Note: every value here is a machine-learned estimate of the named method's result; none was calculated or measured. Some random noise has been added.

The ML-HSE06 hybrid DFT data give the binding energy (positive if they attract) (between neutral defects) for the B-Au pair (B_i–Au_i) in zinc-blende SiGe (an ordered alloy) as about 1.7 eV.
Q: What is the ML-HSE06 hybrid DFT Eb for neutral defects (positive means attraction) for a H interstitial neighboring Mg at the Si position in β-silicon nitride (P6₃/m)? A: 4.4 eV.
Within ML-r2SCAN meta-GGA, the segregation energy (best interface site versus semiconductor bulk, negative values favour pile-up) for an extra iron atom between lattice sites at the interface between amorphous Tm0.9Zn0.1O1.45 and Ge(001) (remark: an idealized interface; a learned potential made the glass) comes to -4.5 eV.
Within the ML-r2SCAN+rVV10 approximation, the relaxed separation work for Zn(0001) on V-terminated V3Si(111) with 1.1e15 atoms/cm² of phosphorus where the two meet (remark: this method has passed no lab check, and failed one on pairs that react) takes the value 0.96 J m⁻².
If you need the bulk-to-interface segregation energy for an interface between NiB and Si(110) containing one hafnium atom in an interstitial position (remark: an idealized interface), ML-r2SCAN meta-GGA gives about -2.91 eV.
For a system consisting of the Nb(110)/Si-terminated La2SiO5(010) interface with fluorine at a coverage of 0.81 ML (remark: this method failed a lab check: a work of adhesion's change between two substrates), the ML-r2SCAN+rVV10 work of separation is 1.3 J m⁻².
